Properties predicted by machine learning

TiCo2B4 [Immm] by ML-r2SCAN -> modulus of rigidity 214 GPa
La3BMo2O12 [I41/acd] by ML-r2SCAN -> modulus of rigidity 43.2 GPa
SiAl5 [P-62m] by ML-r2SCAN -> modulus of rigidity 28.4 GPa
AuZn8 [I4/mcm] by ML-r2SCAN -> modulus of rigidity 34.7 GPa
Ba2TiVO6 [Fm-3m] by ML-r2SCAN+rVV10 -> modulus of rigidity 115 GPa
La2PtCu3 [Imm2] by ML-r2SCAN -> modulus of rigidity 15.0 GPa
SbMo3AsN4 [C2/m] by ML-r2SCAN+rVV10 -> modulus of rigidity 60 GPa
YBiNi2O7 [Imma] by ML-r2SCAN+U -> modulus of rigidity 101 GPa
Li3BiTe3 [R-3] by ML-r2SCAN -> modulus of rigidity 13.4 GPa
CuGe2SnAs4 [Fmm2] by ML-r2SCAN -> modulus of rigidity 27.1 GPa
MnCoGa2 [P4/mmm] by ML-r2SCAN -> modulus of rigidity 71 GPa
Y2Tl [Fm-3m] by ML-r2SCAN -> modulus of rigidity 26.3 GPa
BaCuFeO3 [Ima2] by ML-r2SCAN -> modulus of rigidity 31.9 GPa
BaCr2O4 [Fd-3m] by ML-r2SCAN -> modulus of rigidity 35.2 GPa
CoRh6Zn [C2/m] by ML-r2SCAN -> modulus of rigidity 111 GPa
KTl6In7S14 [R-3] by ML-r2SCAN -> modulus of rigidity 23.8 GPa